formula; space group; system; method; remark; Δμ_tot [Bohr magnetons]
perovskite CeScO₃; -; neutral O vacancy (V_{O}), μ_O at the O-rich limit; ML-DFT (r2SCAN); -; 0.04
Pb₂Pt₆Sn₁₃Sc₉N₃₆; R3̄m; neutral Sc vacancy (V_{Sc}), μ_Sc at the Sc-rich limit; ML-DFT (r2SCAN); -; 0.17
V₁₄S₅; Pnma; neutral S vacancy (Vac_{S}), μ_S at the S-rich limit; ML-DFT (r2SCAN); -; 0.01
NbCsB₄; Cmmm; neutral Cs vacancy (V_{Cs}), μ_Cs at the Cs-rich limit; ML-DFT (r2SCAN); -; 0.02
Sr3TiO4; Cmmm; neutral Sr vacancy, Sr-rich; ML-r2SCAN+U; -; 0.02
PtMn₄Ti₅; P4/mmm; neutral Pt vacancy (V_{Pt}), μ_Pt at the Pt-rich limit; ML-DFT (r2SCAN); -; 0.21
ScAgTe; P4/nmm; neutral Ag vacancy (V_{Ag}), μ_Ag at the Ag-rich limit; ML-DFT (r2SCAN); -; 0.01
Ir₂Os₇Mo₆N₃; P6̄2m; neutral Os vacancy (V_{Os}), μ_Os at the Os-rich limit; ML-DFT (r2SCAN); -; 0.00
InNi₂Pd; Pmma; neutral Ni vacancy (V_{Ni}), μ_Ni at the Ni-rich limit; ML-DFT (r2SCAN); -; -0.20
Hf2S; Pbcn; neutral Hf vacancy, Hf-rich; ML-DFT (r2SCAN); -; 0.00
CaPdBNd; P4/nmm; neutral B vacancy, B-rich; ML-DFT (r2SCAN); 4f moments left out; 0.00
Ta₂Sc; Fd3̄m; neutral Sc vacancy (V_{Sc}), μ_Sc at the Sc-rich limit; ML-DFT (r2SCAN); -; 0.00
Ga₃Sr₃Ge₂SbO₁₄; P321; neutral Sr vacancy (V_{Sr}), μ_Sr at the Sr-rich limit; ML-DFT (r2SCAN); -; 0.08
Au₆Pd₇Mo₂V₂Ca₇; Fdd2; neutral Au vacancy (Vac_{Au}), μ_Au at the Au-rich limit; ML-DFT (r2SCAN); -; 0.03
Pr₂O₃; P4̄2₁c; neutral O vacancy (V_{O}), μ_O at the O-rich limit; ML-DFT (r2SCAN); 4f moments left out; 0.00
In₆Nb₇; R3̄m; neutral In vacancy (V_{In}), μ_In at the In-rich limit; ML-DFT (r2SCAN); -; 0.00
LaGe₂Ag₂₀; Fd3̄m; neutral La vacancy (V_{La}), μ_La at the La-rich limit; ML-DFT (r2SCAN); -; 0.00
Ga₂Pd; Fm3̄m; neutral Pd vacancy (V_{Pd}), μ_Pd at the Pd-rich limit; ML-DFT (r2SCAN); -; 0.00
CoSc₆P₂; P6̄2m; neutral Co vacancy (V_{Co}), μ_Co at the Co-rich limit; ML-DFT (r2SCAN); -; -0.81
Y₆P₃Se₂S; C2/m; neutral S vacancy (V_{S}), μ_S at the S-rich limit; ML-DFT (r2SCAN); -; 0.00
Ir₇TiS₁₆; Immm; neutral Ir vacancy (V_{Ir}), μ_Ir at the Ir-rich limit; ML-DFT (r2SCAN); -; 0.01
ordered Sn₀.₁₈₇₅Si₀.₈₁₂₅; P1; neutral Si vacancy (V_{Si}), μ_Si at the Si-rich limit; ML-DFT (r2SCAN); -; 0.01
Bi3SbS6; P21/m; neutral S vacancy, S-rich; ML-r2SCAN+rVV10; -; 0.00
Zr9Re4P; P63/mmc; neutral Re vacancy, Re-rich; ML-DFT (r2SCAN); -; 0.00